This document contains no calculations or measurements, only machine-learned estimates of what each named method would give. Some random noise has been added.

According to ML-estimated HSE06, the association energy (energy released on pairing, with all species neutral) for silicon containing a single Cl atom replacing Si and Mo on a host lattice site as nearest neighbours equals 2.2 eV.
Evaluating the complex binding energy (sum of the two neutral formation energies minus that of the neutral pair) for a pair of adjacent defects in monoclinic HfO2 comprising a single Na interstitial and the Mg-on-Hf substitution with ML-estimated HSE06 gives 5.3 eV.
The binding energy that ML-estimated HSE06 assigns to the Ga-on-Ge substitution as a nearest neighbour of the Ni_i defect in SiGe, ordered as zinc blende (the real alloy is random) (remark: all defects neutral) is 1.04 eV.
Turning to the NbSi2/SiGe(001) interface with the Zr_i defect (remark: an idealized interface), the ML-estimated r2SCAN best-site segregation energy amounts to about -2.6 eV.
Within ML-estimated HSE06, the pair binding energy for Se substituting for Si immediately neighbouring a single Cu atom replacing Si in SiGe, ordered as zinc blende (the real alloy is random) (remark: all defects neutral) comes to 1.65 eV.
The ML-estimated HSE06 number for the pair binding energy of the 1NN complex of a single Ni interstitial with an interstitial Al atom in Si (remark: all defects neutral) is 1.0 eV.
The ML-estimated r2SCAN prediction for the relaxed adhesion energy (work per area to split the interface, minimized over which surface keeps the impurity) of a layer of Ag(111) on a substrate of B-type pentoxide-type Ta2O5(100) with 7.5 atoms/nm² of O sandwiched between them (remark: not checked against measurements) is 0.52 J/m².
Going by ML-estimated HSE06, the neutral-pair binding energy for an added Ag atom on top of the layer next to the Sc adatom in monolayer WSe2 should be 2.0 eV.
The segregation energy (negative when the best interface site is more stable than a site inside the semiconductor) that ML-estimated r2SCAN assigns to an extra Cr atom between lattice sites at the boundary between Si(001) and a film of LaPd3 (remark: an idealized interface) is -1.6 eV.
System: the nearest-neighbour pair of the Zn_i defect and interstitial Sc in GeO2 (P42/mnm); functional: ML-estimated HSE06; binding energy (energy released when two neutral defects form a neutral pair): -0.7 eV.
At the ML-estimated HSE06 level, the defect binding energy (pair and separate parts all uncharged, positive means bound) for a pair of adjacent defects in wurtzite BeO comprising Ru on the Be sublattice and the Sb-on-Be substitution is about 2.2 eV.
The ML-estimated HSE06 value of the defect-pair binding energy (all species neutral, positive for attraction) for the V_Se defect immediately neighbouring Ca occupying one W site in monolayer WSe2 is 1.55 eV.
The value we adopt for the ML-estimated r2SCAN relaxed adhesion energy (work per area to split the interface, minimized over which surface keeps the impurity) of a layer of Sn(100) on a substrate of Co-ended CoSi(111) (FeSi structure) with B at a dose of 5.3e14 cm^-2 sandwiched between them (remark: not checked against measurements) is 1.3 J/m2.
The ML-estimated HSE06 value of the pairwise binding energy for a single B atom replacing Zr and the Au interstitial side by side in monoclinic ZrO2 (remark: all defects neutral) is about 2.3 eV.
